| compound | method | remark | predicted bandgap energy with band tails omitted [eV] |
|---|---|---|---|
| a-Ge$_{0.18}$Si$_{0.15}$Te$_{0.6}$Se$_{0.07}$ | ML-HSE06 hybrid DFT | a learned potential made the glass | 1.5 |